These calculated values have been blurred a little, so none is exact

| formula | space group | case | method | remark | result |
|---|---|---|---|---|---|
| gallium(III) nitride (GaN) | - | fluorine in an interstitial position adjacent to boron substituting for gallium (F_i–B_Ga) | approximate HSE06 | B_Ga–F_i can rearrange into a lower defect; F_i can rearrange into a lower defect | complex binding energy for (B_Ga–F_i)⁻ formed from B_Ga⁰ + F_i⁻ (positive if bound) -0.05 eV |
| monoclinic hafnia | P21/c, No. 14 | oxygen vacancy defect adjacent to an oxygen vacancy defect (VO–VO) | approximate HSE06 | - | (-/2-) level relative to the valence band maximum 5.43 eV |
| beta-gallium(III) oxide | - | gallium vacancy defect adjacent to nitrogen substituting for oxygen (VGa–NO) | approximate HSE06 | N_O–v_Ga(+1) can rearrange into a lower defect; N_O–v_Ga can rearrange into a lower defect | (+/3-) level relative to the valence band maximum 2.65 eV |
| θ-Al2O3 | C2/m | Ga on Al's site next to Si on Al's site | approximate HSE06 | - | complex binding energy for (Ga_Al–Si_Al)⁺ formed from Ga_Al⁰ + Si_Al⁺ (positive if bound) 0.2 eV |